Estimates, from a fitted model

# ML-estimated thermal conductivity κ [W/(m K)]
Be3Cd2K2F12 1.73
ZrNiP4 7.4
ErAg3Se3 0.446
WIn2Rb4O8 1.23
NaS6As4 1.08
La0.83B0.17P 1.89
Ag9TlSe5 0.194
Ba3As4Ge2 1.38
NbTm2Dy3O10 1.25
tetragonal Pb2RbCl5 (I4/mcm, tetragonal) 0.468
MgSiN1.9Cl0.1Yb0.02O0.03 12.4
EuSb2O6 7.3
Y0.1Zr0.9O1.926 2.93
Gd6P17Ag6 1.77
Mg2Ge0.3Si0.7 3.99
BiLuLi2F8 1.32
Ca4.91Nd0.09P3O12F 2.04
Hf14Zr3Si15SnC 16.6
HfNiSb 11.0
BiYSBr2 0.77
F-43m Cd0.07Zn0.93Te 5.7
Er2Lu2Sc2Sn6O21 1.81
orthorhombic MgSiN2Er0.016Yb0.004O0.03 (Pna21, orthorhombic) 17.3
Ga2Si2O7 7.9